Estimated by a model fitted to DFT

3C-SiC (F-43m), Cl on C's site next to S on C's site | ML-predicted HSE06 | pair binding energy (neutral pair from neutral constituents, positive = bound) 0 eV
beta-Ga2O3 (C2/m), vacancy of O next to interstitial Ni | surrogate HSE06 | pair binding energy (V_O^{2+} + Ni_i^{+} -> (V_O–Ni_i)^{3+}, positive = bound) -0.56 eV
alpha-quartz silicon(IV) oxide (P3221), vacancy–barium complex (V_Si–Ba_Si) | ML-predicted HSE06 | pair binding energy (Fermi energy at the conduction band edge, positive = bound) -1.53 eV
α-aluminum(III) oxide, calcium–beryllium complex (Ca_Al–Be_Al) | ML-estimated HSE06 | pair binding energy (Be_Al^{+} + Ca_Al^{+} -> (Be_Al–Ca_Al)^{2+}, positive = bound) 0.88 eV
bixbyite diindium trioxide (Ia-3), oxygen–yttrium complex (O_i–Y_In) | ML-estimated HSE06 | pair binding energy (Y_In^{0} + O_i^{2-} -> (Y_In–O_i)^{2-}, positive = bound) 0.54 eV
monoclinic hafnium(IV) oxide (P21/c), sodium–oxygen complex (Na_i–O_Hf) | estimated HSE06 | pair binding energy (O_Hf^{4-} + Na_i^{+} -> (O_Hf–Na_i)^{3-}, positive = bound) 2.49 eV
monoclinic ZrO2 (P21/c), Re on Zr's site next to interstitial F | surrogate HSE06 | pair binding energy (neutral pair from neutral constituents, positive = bound) 2.71 eV
c-elemental silicon, copper–cobalt complex (Cu_i–Co_i) | surrogate HSE06 | pair binding energy (Co_i^{0} + Cu_i^{0} -> (Co_i–Cu_i)^{0}, positive = bound) 0.64 eV
HfZrO4 (Pc), B on Hf's site next to Y on Zr's site, an ordered alloy | ML-estimated HSE06 | pair binding energy (B_Hf^{+} + Y_Zr^{-} -> (B_Hf–Y_Zr)^{0}, positive = bound) 1.28 eV
InGaZnO4 (indium gallium zinc oxide) (P2/m), oxygen–germanium complex (O_i–Ge_In), modeled as an ordered alloy | ML-predicted HSE06 | pair binding energy (neutral pair from neutral constituents, positive = bound) 0.35 eV
wurtzite GaN (P63mc), Ca on Ga's site next to Ge on Ga's site | ML-predicted HSE06 | pair binding energy (Ca_Ga^{0} + Ge_Ga^{+} -> (Ca_Ga–Ge_Ga)^{+}, positive = bound) 0.25 eV
HfSiO4 (I41/amd), Ba on Hf's site next to S on O's site | estimated HSE06 | pair binding energy (Ba_Hf^{+} + S_O^{2+} -> (Ba_Hf–S_O)^{3+}, positive = bound) 3.46 eV
A-lanthanum sesquioxide, hafnium–calcium complex (Hf_La–Ca_La) | surrogate HSE06 | pair binding energy (Ca_La^{0} + Hf_La^{+} -> (Ca_La–Hf_La)^{+}, positive = bound) 0.34 eV